Estimated by a model fitted to DFT

Pnnm FeSe2(010) on a P4_12_12 TeO2(101) substrate
functional: ML-predicted r2SCAN+rVV10
separation work: 0.4 J m⁻²

RuAl(110) on top of MoB(110)
functional: ML-predicted r2SCAN+rVV10
remark: this method has passed no lab check, and failed one on pairs that react
ideal work of separation (W_sep): 4.1 J m⁻²

Fm-3m Al(111) on a P6/mmm AlB2(10-11) substrate
functional: ML-predicted r2SCAN+rVV10
separation work: 1.8 J m⁻²

P4/nmm ZrSiSe(001) on a Fm-3m ZrB12(100) substrate
functional: ML-predicted r2SCAN+rVV10
separation work: 1 J m⁻²

Fm-3m Al(100) on a P6_3/mcm Y5Ge3(10-10) substrate
functional: ML-predicted r2SCAN+rVV10
separation work: 2.2 J m⁻²

Pb(001) on top of ScN(001)
functional: ML-predicted r2SCAN+rVV10
remark: this method failed its lab check
ideal work of separation (W_sep): 0.6 J m⁻²

R-3m ScAlCO(01-12) on a P4_2/mnm FeF2(001) substrate
functional: ML-predicted r2SCAN+rVV10
separation work: 1.8 J m⁻²

P-31c Ti6O(10-10) on Pm-3m SmRh(100)
functional: ML-predicted r2SCAN+rVV10
separation work: 4.9 J m⁻²